Surrogate-model predictions

We ran ML-DFT-HSE06 on F_N-Se_N in hexagonal BN (remark: shallow levels aren't counted) and found that its (+2/+3) CTL above the VBM is 1.48 eV.
We ran ML-estimated DFT-HSE06 on As on S's site next to interstitial Mn in zinc-blende ZnS (F-43m) and found that its binding energy E_b (neutral defects, positive means attraction) is 2.64 eV.
We ran ML-DFT-HSE06 on Al_In-Ti_Ga in CuAu-I ordered InGaAs2 (#115) (ordered mixed crystal) and found that its binding energy E_b (Fermi energy at mid-gap, positive means attraction) is -0.05 eV.
We ran surrogate DFT-HSE06 on Al on Hf's site next to Li on Hf's site in monoclinic HfO2 (P21/c) (remark: shallow levels aren't counted) and found that its (-2/-1) CTL above the VBM is 1.32 eV.
When B on Si's site next to F on Si's site in 3C-SiC (F-43m) is calculated with ML-estimated DFT-HSE06, the binding energy E_b (B_Si⁻¹ + F_Si⁺³ -> (B_Si–F_Si)⁺², positive means attraction) is 2 eV.
When a C-on-N substitution adjacent to vanadium at an interstitial site in β-Si3N4 is calculated with ML-DFT-HSE06, the binding energy E_b (C_N⁻¹ + vanadium_i⁺² -> (C_N–vanadium_i)⁺¹, positive means attraction) is 2.36 eV.
We ran ML-DFT-r2SCAN on Co migration by the interstitial mechanism in CaF2 (Fm-3m) (fluorite-type, charge +3) and found that its migration barrier is 2.41 eV.
When interstitial H diffusion in zinc-blende BAs (q = +1) is calculated with estimated DFT-r2SCAN, the migration barrier is 0.64 eV.
We ran ML-predicted DFT-HSE06 on Ca on Ti's site next to interstitial vanadium (V, which isn't a vacancy) in rutile TiO2 (P42/mnm) (remark: shallow levels aren't counted) and found that its (0/+1) CTL above the VBM is 2.05 eV.
When Ta_Si-Cl_i in diamond cubic Si (#227) is calculated with surrogate DFT-HSE06, the binding energy E_b (Fermi energy at the valence band edge, positive means attraction) is 0.11 eV.
When As on O's site next to Sn on Ge's site in α-quartz GeO2 (P3121) is calculated with ML-DFT-HSE06 (remark: shallow levels aren't counted), the (-1/0) CTL above the VBM is 3.41 eV.
We ran ML-predicted DFT-HSE06 on Si_Al-Co_i in corundum (Al2O3) (remark: shallow levels aren't counted) and found that its (-2/-1) CTL above the VBM is 7.18 eV.
When H_i-Ni_i in hexagonal La2O3 is calculated with ML-estimated DFT-HSE06 (remark: shallow levels aren't counted), the (+1/+2) CTL above the VBM is 2.63 eV.
We ran ML-predicted DFT-HSE06 on C_O-S_O in wurtzite ZnO (#186) and found that its binding energy E_b (C_O⁻¹ + S_O⁰ -> (C_O–S_O)⁻¹, positive means attraction) is 0.24 eV.
When V_Si-Cu_i in low quartz (SiO2) is calculated with estimated DFT-HSE06, the binding energy E_b (V_Si⁻¹ + Cu_i⁺¹ -> (V_Si–Cu_i)⁰, positive means attraction) is 4.48 eV.
When Al_W-N_S in 2H-WS2 (#194) is calculated with ML-predicted DFT-HSE06, the binding energy E_b (Al_W⁻² + N_S⁻¹ -> (Al_W–N_S)⁻³, positive means attraction) is -0.75 eV.